Machine-learning estimates, not calculations

formula	symmetry	case	functional	remark	result
diamond cubic Si	Fd-3m	Pt_Si-Co_i pair	estimated HSE06	-	fixed-charge binding energy for Pt_Si(-1) + Co_i(0) → Pt_Si–Co_i(-1) 1.22 eV
monoclinic ZrO2	-	1NN complex of the Re_Zr substitutional defect with the La-on-Zr substitution	ML-HSE06	shallow levels aren't counted	thermodynamic charge transition level (+1/0) from the valence band 2.98 eV
wurtzite GaN	P63mc	Hf_Ga-Na_i pair	ML-estimated HSE06	-	binding energy with the Fermi level at the valence band's top -0.38 eV
β-Ga2O3	-	Li at a site normally held by Ga and the Cu-on-Ga substitution side by side	ML-estimated HSE06	-	complex binding energy, Cu_Ga(0) + Li_Ga(+1) → Cu_Ga–Li_Ga(+1) 0.95 eV
HfZrO4	Pc	one N atom in place of a host O atom next to one As atom in place of a host O atom, an ordered alloy	ML-HSE06	shallow levels aren't counted	position of the +2/0 level above the VBM 2.65 eV
SnO2	P42/mnm	barium hopping via vacancies, rutile, on Sn's site, paired with a vacancy of Sn, charge -6	ML-predicted HSE06	-	kinetic barrier to long-range diffusion 2.86 eV
Ge	Fd-3m	migration of interstitial Au, diamond-cubic, charge +1	ML-HSE06	-	migration energy 0.18 eV
zinc-blende BAs	-	first-neighbour pair formed by a single Sc atom replacing B and a single N interstitial	ML-HSE06	-	charge-conserving binding energy for Sc_B(0) + N_i(0) → Sc_B–N_i(0) 0.43 eV
hexagonal La2O3	-	complex of a Co_i interstitial and a Na_i interstitial	ML-HSE06	shallow levels aren't counted	transition level below conduction band (+4/+3) 3.95 eV
rhombohedral LaAlO3	-	B substituting for La next to Y in place of one La atom	surrogate HSE06	shallow levels aren't counted	-3/-4 charge-state transition energy above the VBM 5.28 eV
α-quartz SiO2	-	1NN complex of the Sc_Si substitutional defect with As on the O sublattice	estimated HSE06	shallow levels aren't counted	ε(+1/0) above the valence band maximum 2.75 eV
4H-SiC	-	P replacing a Si atom beside Cl at a Si site	surrogate HSE06	-	binding energy of the complex formed via Cl_Si(+3) + P_Si(+1) → Cl_Si–P_Si(+4) -1.43 eV